Rough figures, taken from calculations and perturbed at random

Calculations on the (V_In + V_O) complex in InGaZnO4 (IGZO) (No. 10) (ordered alloy phase) with approximate HSE06 (remark: the host may rearrange around v_In–v_O(+2); a lower state of v_In–v_O(+2) may be missing; the host may rearrange around v_In(0)) yield a binding energy (positive if they attract) (v_In(0) + v_O(+2) → v_In–v_O(+2)) of 0.8 eV. Calculations on C on Al's site next to Hf on Al's site in alpha-Al2O3 (R-3c) with approximate HSE06 yield a binding energy (positive if they attract) (C_Al(+1) + Hf_Al(+1) → C_Al–Hf_Al(+2)) of 0.76 eV.